Output of a DFT surrogate for possibly hypothetical materials (not simulated directly).

ML-r²SCAN+rVV10 gives Al2Cs2RhSn4 in Fmmm a plasma energy ħω_p of 2.7 eV.

ML-r2SCAN gives Al7Fe7Mn14PbTi2 in P1 a plasma energy ħω_p of 1.7 eV.

ML-r2SCAN predicts that CGeSn in C2/m has a plasma energy ħω_p of 3.3 eV.

ML-r2SCAN gives BiCr2 in P4/nmm a plasma energy ħω_p of 3.1 eV.